A vacancy on the bromine sublattice in V3SeBr7 (space group P3m1, #156) (optimal growth conditions for forming the defect) was studied in ML-r²SCAN+rVV10 with HSE06 band edges (remark: further charges may be stable), where its defect formation energy with E_F halfway between the VBM and CBM equals 1.03 eV.